Machine-learning estimates, not calculations

ML-predicted r²SCAN+rVV10 predicts that MgSiN2 (100) [Pna2_1]/SiO2 (001) [I-42d] has an ideal work of separation of 2.47 J/m2.

ML-predicted r²SCAN+rVV10 predicts that I-42d CuAlSe2(101) on I4/mmm Bi2O2Se(101) has an ideal work of separation of 0.59 J/m2.

ML-predicted r²SCAN+rVV10 predicts that Ta2Si (101) [I4/mcm]/Au (110) [Fm-3m] has an ideal work of separation of 3.36 J/m2.

ML-predicted r²SCAN+rVV10 predicts that TaN (11-20) [P-6m2]/LaNi2 (111) [Fd-3m] has an ideal work of separation of 3.36 J/m2.

ML-predicted r²SCAN+rVV10 gives LaMg3 (100) [Fm-3m]/Rh (110) [Fm-3m] an ideal work of separation of 4.18 J/m2.

ML-predicted r²SCAN+rVV10 gives Pd4S (110) [P-42_1c]/NbPd3 (112) [I4/mmm] an ideal work of separation of 4.05 J/m2.

ML-predicted r²SCAN+rVV10 gives ErSb (100) [Fm-3m]/Ni (100) [Fm-3m] an ideal work of separation of 2.62 J/m2.

ML-predicted r²SCAN+rVV10 gives Ni3Sn4 (100) [C2/m]/BaNb2O6 (010) [C222_1] (remark: this method failed a lab check: work of separation) an ideal work of separation of 1.02 J/m2.

ML-predicted r²SCAN+rVV10 predicts that CoSi2 (111) [Fm-3m]/Ta5B6 (010) [Cmmm] has an ideal work of separation of 4.07 J/m2.

ML-predicted r²SCAN+rVV10 gives HoRh (110) [Pm-3m]/ZrH2 (101) [I4/mmm] an ideal work of separation of 2.18 J/m2.

ML-predicted r²SCAN+rVV10 predicts that P42/mnm IrO2(100) on P-31c Ti3O(0001) has an ideal work of separation of 7.06 J/m2.

ML-predicted r²SCAN+rVV10 gives AlTi4N3 (0001) [P6_3/mmc]/Sr2Nb2O7 (010) [Cmc2_1] (remark: this method failed a lab check: work of separation) an ideal work of separation of 2.72 J/m2.

ML-predicted r²SCAN+rVV10 gives Nb2Se3 (10-1) [P2_1/m]/CuBr (110) [F-43m] (remark: this method failed a lab check: work of separation) an ideal work of separation of 0.29 J/m2.

ML-predicted r²SCAN+rVV10 gives Zr (10-11) [P6_3/mmc]/Mg2SiO4 (100) [Pnma] (remark: this method failed a lab check: work of separation) an ideal work of separation of 1.42 J/m2.

ML-predicted r²SCAN+rVV10 predicts that LaNi2 (111) [Fd-3m]/Al4C3 (0001) [R-3m] (remark: this method failed a lab check: work of separation) has an ideal work of separation of 1.68 J/m2.

ML-predicted r²SCAN+rVV10 predicts that Cmc21 BaZnF4(010) on Fm-3m PbS(100) has an ideal work of separation of 0.5 J/m2.

ML-predicted r²SCAN+rVV10 predicts that Ti2InN (10-10) [P6_3/mmc]/Pd2B (010) [Pnnm] has an ideal work of separation of 2.07 J/m2.

ML-predicted r²SCAN+rVV10 gives LaTaO4 (001) [P2_1/c]/Cu2SnS3 (010) [Cc] an ideal work of separation of 0.91 J/m2.

ML-predicted r²SCAN+rVV10 gives P213 PtAl(110) on Pnma MoGe2(001) an ideal work of separation of 2.83 J/m2.

ML-predicted r²SCAN+rVV10 gives PrHg (100) [Pm-3m]/PtSe2 (0001) [P-3m1] an ideal work of separation of 2.41 J/m2.

ML-predicted r²SCAN+rVV10 gives BaTiO3 (11-20) [R3m]/Si (111) [Fd-3m] an ideal work of separation of 1.78 J/m2.

ML-predicted r²SCAN+rVV10 predicts that CrO2 (100) [P4_2/mnm]/Ta3B2 (110) [P4/mbm] has an ideal work of separation of 3.75 J/m2.

ML-predicted r²SCAN+rVV10 gives Ni3Sn4 (100) [C2/m]/TmMg (100) [Pm-3m] an ideal work of separation of 3.41 J/m2.

ML-predicted r²SCAN+rVV10 gives La2Zr2O7 (110) [Fd-3m]/ZnS (110) [F-43m] an ideal work of separation of 0.78 J/m2.